Cu2ZnGeSe2S2 (Pmn21), Al on Zn's site, in the growth that favours it most by ML-r²SCAN with HSE06 band edges (remark: further charges may be stable) -> formation energy (EF = Eg/2) 0.75 eV
silicon carbide (P63mc, No. 186), point defect Al_Si by an ML model of the study of a defect (r²SCAN, against HSE06's band edges) (remark: further charges may be stable) -> defect formation enthalpy at mid-gap EF under the growth conditions most favourable to the defect 0.67 eV
Cd3BeTe4 (I-42m, No. 121), point defect Dy_Cd, growth conditions most conducive to defect formation by ML-r²SCAN+rVV10 with HSE06 band edges (remark: further charges may be stable) -> formation energy (EF = Eg/2) 1.35 eV
Ca3Al3SbSi2O14 (P321, No. 150), point defect Ar_i by an ML model of the study of a defect (r²SCAN, against HSE06's band edges) (remark: further charges may be stable) -> defect formation enthalpy at mid-gap EF under the growth conditions most favourable to the defect 4.53 eV
LuNbO4 (C2/c), interstitial O, in the growth that favours it most by ML-r²SCAN with HSE06 band edges (remark: further charges may be stable) -> formation energy (EF = Eg/2) 2.64 eV
Y2Si2O7 (Fd-3m), interstitial Si, in the growth that favours it most by ML-r²SCAN with HSE06 band edges (remark: further charges may be stable) -> formation energy (EF = Eg/2) 4.38 eV
Ca6Sn2O (Fm-3m), interstitial H by an ML model of the study of a defect (r²SCAN, against HSE06's band edges) (remark: further charges may be stable) -> defect formation enthalpy at mid-gap EF under the growth conditions most favourable to the defect 0.32 eV
calcium orthostannate (Cmce, No. 64), point defect V_O, growth conditions most conducive to defect formation by ML-r²SCAN with HSE06 band edges (remark: further charges may be stable) -> formation energy (EF = Eg/2) 0.76 eV
Cu2CdSiSe2S2 (C2, No. 5), point defect P_Si, growth conditions most conducive to defect formation by ML-r²SCAN with HSE06 band edges (remark: further charges may be stable) -> formation energy (EF = Eg/2) 1.87 eV
Ag2CdSiTe2Se2 (C2, No. 5), point defect H_i, growth conditions most conducive to defect formation by ML-r²SCAN+rVV10 with HSE06 band edges (remark: further charges may be stable) -> formation energy (EF = Eg/2) 1.53 eV
BaSm2PtO5 (P4/mbm, No. 127), point defect Hf_Sm, growth conditions most conducive to defect formation by ML-r²SCAN with HSE06 band edges (remark: further charges may be stable) -> formation energy (EF = Eg/2) 2.30 eV
praseodymium oxybromide (P4/nmm, No. 129), point defect H_i by an ML model of the study of a defect (r²SCAN+rVV10, against HSE06's band edges) (remark: further charges may be stable) -> defect formation enthalpy at mid-gap EF under the growth conditions most favourable to the defect 1.56 eV